Estimated by a model fitted to DFT

## Pmc21 AlInN2(110) [wurtzite (10-10)]/R-3m AgScO2(0001)
ML-r2SCAN+rVV10 results
work of separation: 2 J/m2

## C2/c LiTa3O8(010) on P63mc MgTe(10-10)
ML-r2SCAN+rVV10 results
work of separation: 0.8 J/m2

## P6/mmm SrAg5(0001)/P63/mmc Hf(0001)
ML-r2SCAN+rVV10 results
work of separation: 3.1 J/m2

## Fm-3m ZrB12(111)/Fm-3m PrH2(111)
ML-r2SCAN+rVV10 results
work of separation: 3.1 J/m2

## P6222 TaGe2(0001)/Cmcm CrB(010)
ML-r2SCAN+rVV10 results
work of separation: 4.5 J/m2

## P63/mmc Ti2GaN(0001)/Pmmn CuTe(001)
ML-r2SCAN+rVV10 results
work of separation: 2.2 J/m2

## R-3m KYS2(0001)/I4/mcm BaTe2(112)
ML-r2SCAN+rVV10 results
work of separation: 0.3 J/m2

## Fm-3m K2Se(110)/C2/c SnNb2O6(100)
ML-r2SCAN+rVV10 results
work of separation: 0.8 J/m2